Surrogate-model predictions

compound & theory & remark & ideal work of separation [J/m²] \\
\hline
4H SiC(0001)A covered by Ibam SiS$_{2}$(100) & estimated r²SCAN+rVV10 & - & 0.98 \\
I4/mmm SrGa4(112) on Fm-3m Ag(110) & estimated r²SCAN+rVV10 & - & 1.62 \\
P$\bar{3}$m1 Rb$_{2}$PtC$_{2}$(10$\bar{1}$0) covered by P2$_{1}$/m Nb$_{2}$Se$_{3}$(10$\bar{1}$) & estimated r²SCAN+rVV10 & this method failed a lab check: work of separation & 0.4 \\
P6$_{3}$/mmc K$_{3}$As(0001) covered by Fm$\bar{3}$m TiN(100) & estimated r²SCAN+rVV10 & this method failed a lab check: work of separation & 0.36 \\